A fitted model's guesses for real and hypothetical materials (not simulated directly).

Within ML-r2SCAN with HSE06 band edges, the point defect Tm_i in Tm3Y5O12 [Pmna] (remark: further charges may be stable; 4f levels left out) is found to have a transition level above valence band (+1/0) of 5.05 eV.

Within ML-HSE, the point defect Pb_Hg in ordered Hg0.5Zn0.5Se [Pm] (remark: further charges may be stable) is found to have a transition level above valence band (0/-1) of 1.25 eV.

CaCuMg14O16 [P4/mmm] was studied in ML-HSE, where its electronic permittivity equals 3.15.

Within ML-r2SCAN on a learned potential's paths, migration of the bromine vacancy in Sb3Si2S8Br [C2/c] (ion charge: -1, path: the easiest) is found to have a migration barrier of 1.15 eV.